# Surrogate-model predictions for real and hypothetical materials (not simulated directly)

crystal  symmetry  theory  remark  result
amorphous Si63Ba26Co11 oxide  -  ML-r²SCAN+rVV10  a learned potential made the glass  Young's modulus 55 GPa
P4/nmm LaOF(001) on Fd-3m Si(110), fit 2  -  ML-r²SCAN+rVV10  this method failed a lab check  work of separation 1.35 J/m²
amorphous silicon lanthanum oxide (La/(Si+La) = 0.41)  -  an ML model of a learned potential  -  density 4.11 g/cm³
orthorhombic Hg1 Na1 O4 V1  No. 63  ML-DFT (r2SCAN)  -  electron effective mass 1.26 m_e